Machine-learning estimates, not calculations

Task: estimate the ML-estimated r2SCAN+rVV10 result for I4/mcm Ta5Si3(101) on I4/mmm NbPd3(112).
Answer: work of separation (WoS) 4.21 J m⁻²

Q: What does ML-estimated r2SCAN+rVV10 give for Au(111) with a NdPt2(110) overlayer?
A: The work of separation (WoS) is 2.6 J m⁻².

Task: estimate the ML-estimated r2SCAN+rVV10 result for P(010) with an YGa2(11-20) overlayer (remark: this method failed a lab check: work of separation).
Answer: work of separation (WoS) 0.8 J m⁻²

Task: estimate the ML-estimated r2SCAN+rVV10 result for Co3O4(111) with a Mg2SiO4(100) overlayer.
Answer: work of separation (WoS) 1.87 J m⁻²

Q: What does ML-estimated r2SCAN+rVV10 give for MgO(100) with a SrMg2As2(10-11) overlayer?
A: The work of separation (WoS) is 0.51 J m⁻².

Q: What does ML-estimated r2SCAN+rVV10 give for BaZnO2(0001) with a Ba5Ta4O15(0001) overlayer?
A: The work of separation (WoS) is 1.22 J m⁻².

Task: estimate the ML-estimated r2SCAN+rVV10 result for Ca3WO6(10-1) with a Zr5Si3(10-10) overlayer (remark: this method failed a lab check: work of separation).
Answer: work of separation (WoS) 2.4 J m⁻²

Task: estimate the ML-estimated r2SCAN+rVV10 result for Pnnm Ti2Se(010) on Fm-3m Rh(111).
Answer: work of separation (WoS) 4.39 J m⁻²